Calculated results with some random noise added

approximate HSE06 run on 4H-SiC, Mo interstitial, q = 0 (remark: The lowest form's or the saddle's largest moves, in the smaller cell and then in HSE06, add up to over 0.8 Å, so HSE06's value is less sure; If the spin changes on the way, to 2 unpaired electrons, the barrier in r2SCAN could be as low as 3.34 eV) finished: rate-limiting migration barrier (within the (0 0 1) plane) = 3.91 eV
approximate r2SCAN run on anatase TiO2, diffusing Ni interstitials [+2], unpaired electrons: 2 finished: energy barrier for diffusion (excluding formation) (in all three dimensions) = 0.05 eV
approximate r2SCAN run on BN, C_N bound to a nearest-neighbour N vacancy [0], hexagonal finished: energy barrier for diffusion (excluding formation) (in all three dimensions) = 5.87 eV
approximate HSE06 run on BAs (F-43m), vacancy-mediated Al_B (V_B partner) with charge -3, zinc-blende (remark: The r2SCAN search in 216 sites also met a path whose top is at only about 3.4 eV) finished: migration energy (in all three dimensions) = 4.24 eV
approximate r2SCAN run on Al, Pt on the Al site paired with a Al vacancy, fcc finished: energy barrier for diffusion (excluding formation) (in all three dimensions) = 1.38 eV
approximate r2SCAN run on polar orthorhombic HfO2, -4 state of Sn on Hf moving with a neighbouring V_Hf (remark: The r2SCAN search in the smaller supercell gave a path whose top lies 0.5 eV above this path's highest saddle in that same cell; The r2SCAN search in 96 sites also met a path whose top is at only about 2.2 eV) finished: migration barrier (along [0 0 1]) = 2.4 eV
approximate r2SCAN run on germanium, mobile interstitial Cl [+1] finished: migration barrier (in all three dimensions) = 1.92 eV
approximate HSE06 run on AlAs (F-43m), Ni migration by the interstitial mechanism, zinc-blende, charge 0 finished: rate-limiting migration barrier (in all three dimensions) = 0.17 eV
approximate r2SCAN run on YF3 (Pnma), O substituting F and migrating via a F vacancy with charge 0, orthorhombic finished: kinetic barrier to long-range diffusion (in all three dimensions) = 0.36 eV
approximate r2SCAN run on GaAs, interstitial Hf, q = +2, zinc-blende, unpaired electrons: 2 (remark: The search reached its limit of time before it had tried every likely hop, so a lower path is likelier than usual; If the spin changes on the way, to 0 unpaired electrons, the barrier in r2SCAN could be as low as 0.98 eV; If the spin changes on the way, to 0 unpaired electrons, the barrier in HSE06 could be as low as 1.01 eV) finished: energy barrier for diffusion (excluding formation) (in all three dimensions) = 1.8 eV
approximate r2SCAN run on ZnSe (F-43m), Mn migration by the interstitial mechanism, zinc-blende, charge +1, unpaired electrons: 4 finished: long-range migration barrier (in all three dimensions) = 0.76 eV
approximate r2SCAN run on GeO2 (P42/mnm), P_int, q = +5, rutile (remark: r2SCAN's barrier changed by +0.40 eV from the smaller supercell to the larger, so it may not be converged in the cell's size) finished: activation energy for migration (along [0 0 1]) = 1.86 eV